Estimates for ideal, clean interfaces

With ML-predicted r²SCAN+rVV10, we obtain for a trigonal magnesium bromide (0001)/rhombohedral RbLaS₂(101̄4) stack a work per unit area to separate the interface into two free surfaces of 0.2 J/m². With ML-predicted r²SCAN+rVV10, we obtain for cobalt(0001) on top of Sr-terminated strontium molybdate(IV) (001) (cubic perovskite type) (remark: this method has passed no lab check, and failed one on pairs that react) a reversible work per unit area to separate the interface into two free surfaces of 1.4 J/m². With ML-predicted r²SCAN+rVV10, we obtain for strontium(111) on top of niobium disilicide (0001) (C40 type) (remark: this method has passed no lab check, and failed one on pairs that react) a reversible work per unit area to separate the interface into two free surfaces of 1.9 J/m². Calculations on a B2 VTc(100)/zinc-blende aluminum antimonide (100) stack with ML-predicted r²SCAN+rVV10 (remark: this method failed a lab check: work of separation) yield a work per unit area to separate the interface into two free surfaces of 3.4 J/m².